ML estimates.

triclinic Pd₇Au₄Cd (#2), (12̄1)-oriented surface by ML-RPBE → WF 4.96 eV